Within ML-DFT (r2SCAN), a (001)-oriented Mo9Ti7P6 surface in P-1 is found to have a ΔE_CO* (r2SCAN) of -2.91 eV.
Within ML-DFT (r2SCAN), MgSi2O5 in C2/c (300 K) is found to have an isotope-pure lattice thermal conductivity (LTC) of 14.8 W m⁻¹ K⁻¹.
Within ML-r2SCAN+rVV10, a Ni2Si (100) [Pnma]/Zr3Al3C5 (0001) [P63/mmc] stack (remark: this method failed a lab check) is found to have an interfacial work of separation of 3.56 J/m^2.
Li6AlInGa4Se12 in C2 was studied in ML-hybrid DFT (HSE06), where its clamped-ion dielectric permittivity ε(∞) equals 5.09.